# Output of a DFT surrogate (not simulated directly)

When CsErBeCl6 in P3 is calculated with ML-HSE06, on the structure from r²SCAN+rVV10, the HSE06 electronic dielectric constant is 2.6.

When Cs2Ba3Bi4 in P21/c is calculated with ML-HSE06, the high-frequency dielectric constant is 9.

We ran ML-HSE06 on LiTi(CN2)2 in R-3m, #166 and found that its high-frequency dielectric constant is 5.0.

When rubidium hexabromopalladate (Rb2PdBr6) in Fm-3m, #225 is calculated with ML-HSE06, the high-frequency dielectric constant is 4.4.

We ran ML-r2SCAN on Al4SnO7 in Pmn2_1, #31 and found that its high-frequency dielectric constant ε_∞ (r2SCAN) is 3.0.

We ran ML-HSE06 on sodium selenide (Na2Se) in Pnma, #62 and found that its high-frequency dielectric constant is 3.9.

When ordered In0.5Ga0.5Te0.5Se0.5 in R3m, #160 is calculated with ML-r²SCAN and r²SCAN+rVV10, the high-frequency dielectric constant is 8.

We ran ML-HSE06 on Na3PaO4 in Fmmm, #69 and found that its high-frequency dielectric constant is 3.1.

When Mg2ZnTe2Se in Cmc2_1, #36 is calculated with ML-r2SCAN, the high-frequency dielectric constant ε_∞ (r2SCAN) is 5.4.

When LiAgIn2Se4 in I-4, #82 is calculated with ML-r2SCAN, the high-frequency dielectric constant ε_∞ (r2SCAN) is 6.5.

When CaZnP14 in Pnma is calculated with ML-r²SCAN and r²SCAN+rVV10, the high-frequency dielectric constant is 9.

When Tl3VF6 in R-3m is calculated with ML-r²SCAN+U and HSE06, the high-frequency dielectric constant is 3.0.